1. Sr3Ni4Sn4 intermetallic (I-43m, no. 217), (211) facet: ML-r2SCAN work function 3.35 eV
2. ZrMo2(100) [Fd-3m]/CuInS2(110) [I-42d] stack: ML-r²SCAN+rVV10 (remark: this method failed a lab check) ideal work of separation (W_sep) 3.18 J/m^2
3. gold tungsten selenide (Au2W2Se7) (P-1, no. 2): ML-r²SCAN+rVV10 shear modulus G 15.7 GPa
4. Zr3Ga2Ni2Sn3 intermetallic (P3m1, no. 156): ML-PBEsol estimated band gap 0.00 eV